Estimates for ideal, clean interfaces

Task: estimate the surrogate r2SCAN+rVV10 result for the CuPd(110)–andalusite-type Al2SiO5(101) interface (remark: this method failed a lab check: a work of adhesion's change between two substrates).
Answer: work of interfacial separation per unit area 0.82 J m⁻²

Task: estimate the surrogate r2SCAN+rVV10 result for an Y2C3(100)/Mg3NF3(100) junction (remark: this method failed a lab check: work of separation).
Answer: interface separation energy 1.03 J m⁻²

Q: What does surrogate r2SCAN+rVV10 give for a Sc2C(10-10)/SrTiO3(110) junction (remark: this method failed a lab check: work of separation)?
A: The interface separation energy is 2.19 J m⁻².

Q: What does surrogate r2SCAN+rVV10 give for a CoAl2O4(100)/NdOCl(001) junction?
A: The interface separation energy is 1.54 J m⁻².

Q: What does surrogate r2SCAN+rVV10 give for the Ca(001)–rock salt-type MgO(001) interface (remark: this method failed a lab check: a work of adhesion's change between two substrates)?
A: The work of interfacial separation per unit area is 0.3 J m⁻².

Task: estimate the surrogate r2SCAN+rVV10 result for an Y5Ge3(10-10)/V2GaC(10-10) junction.
Answer: interface separation energy 2.06 J m⁻²

Q: What does surrogate r2SCAN+rVV10 give for Pm-3m YPt3(100) on I4/mmm TiAl3(112)?
A: The interface separation energy is 4.58 J m⁻².

Q: What does surrogate r2SCAN+rVV10 give for a Mo3Te4(01-12)/TiO2(100) (P42/mnm) junction (remark: this method failed a lab check: work of separation)?
A: The interface separation energy is 0.16 J m⁻².

Q: What does surrogate r2SCAN+rVV10 give for an Au(110)/Zr2InN(0001) junction?
A: The interface separation energy is 3.84 J m⁻².

Task: estimate the surrogate r2SCAN+rVV10 result for P63/mmc Nb4AlC3(0001) on P4/nmm Bi2OS2(001) (remark: this method failed a lab check: work of separation).
Answer: interface separation energy 2.8 J m⁻²

Task: estimate the surrogate r2SCAN+rVV10 result for a CaF2(110)/HfGeTe4(010) junction.
Answer: interface separation energy 0.19 J m⁻²

Task: estimate the surrogate r2SCAN+rVV10 result for Fd-3m YPt2(100) on P-4m2 Si3Ge(110) [diamond structure (100)] (remark: this method failed a lab check: work of separation).
Answer: interface separation energy 3.6 J m⁻²

Q: What does surrogate r2SCAN+rVV10 give for P63mc Ru7B3(0001) on Cmc21 K2Se3(110) (remark: this method failed a lab check: work of separation)?
A: The interface separation energy is 2.69 J m⁻².

Task: estimate the surrogate r2SCAN+rVV10 result for a Cr3C(010)/ZnTiO3(0001) junction (remark: this method failed a lab check: work of separation).
Answer: interface separation energy 2.98 J m⁻²

Task: estimate the surrogate r2SCAN+rVV10 result for a Bi2O2Se(101)/ZrMo2O8(20-1) junction.
Answer: interface separation energy 0.63 J m⁻²

Q: What does surrogate r2SCAN+rVV10 give for a MgB2(0001)/4H SiC(0001)A junction (remark: this method failed a lab check: work of separation)?
A: The interface separation energy is 4.83 J m⁻².